Surrogate-model predictions

ML-HSE06 hybrid DFT run on magnesia (MgO), pair made of a H interstitial defect and Mg-site Mn (H_i–Mn_Mg) (remark: shallow levels aren't counted) finished: (-/0) acceptor level above the valence band = 4.94 eV
estimated HSE06 hybrid DFT run on monoclinic gallium(III) oxide, pair made of Ga-site Mo and Ga-site C (Mo_Ga–C_Ga) (remark: shallow levels aren't counted) finished: (2+/3+) triple donor level above the valence band = 1.92 eV
ML-predicted HSE06 hybrid DFT run on monoclinic HfO2 (P21/c), vacancy of O next to interstitial Cu (remark: shallow levels aren't counted) finished: (2-/-) double acceptor level above the valence band = 5.39 eV
ML-estimated HSE06 hybrid DFT run on bixbyite indium(III) oxide, pair made of O-site Te and In-site Al (Te_O–Al_In) (remark: shallow levels aren't counted) finished: (4+/6+) transition level above the valence band = 0.6 eV
estimated HSE06 hybrid DFT run on silicon (Si), pair made of a vanadium interstitial defect and an As substitutional (remark: shallow levels aren't counted) finished: (0/+) donor level above the valence band = 0.82 eV
surrogate HSE06 hybrid DFT run on IGZO (InGaZnO4) (P2/m), pair made of O-site N and Zn-site Ba (N_O–Ba_Zn), an ordered alloy (remark: shallow levels aren't counted) finished: (-/0) acceptor level above the valence band = 2.1 eV
ML-predicted HSE06 hybrid DFT run on quartz-type germania, pair made of a Co interstitial defect and Ge-site Ga (Co_i–Ga_Ge) (remark: shallow levels aren't counted) finished: (0/+) donor level above the valence band = 3.19 eV
ML-HSE06 hybrid DFT run on zinc-blende GaAs (F-43m), F on As's site next to interstitial H (remark: shallow levels aren't counted) finished: (-/+) transition level above the valence band = 1.13 eV
ML-predicted HSE06 hybrid DFT run on zinc-blende silicon carbide, pair made of a Si vacancy defect and C-site Cl (Vac_Si–Cl_C) (remark: shallow levels aren't counted) finished: (-/0) acceptor level above the valence band = 2.23 eV
surrogate HSE06 hybrid DFT run on gallium(III) nitride (GaN), pair made of Ga-site Hf and Ga-site Ca (Hf_Ga–Ca_Ga) (remark: shallow levels aren't counted) finished: (0/+) donor level above the valence band = 0.15 eV
ML-estimated HSE06 hybrid DFT run on baddeleyite (zirconium dioxide), pair made of Zr-site Zn and Zr-site Sc (Zn_Zr–Sc_Zr) (remark: shallow levels aren't counted) finished: (0/+) donor level above the valence band = 0.47 eV
surrogate HSE06 hybrid DFT run on germanium (Ge), pair made of a Te substitutional and a C substitutional (Te_Ge–C_Ge) (remark: shallow levels aren't counted) finished: (+/2+) double donor level above the valence band = 0.37 eV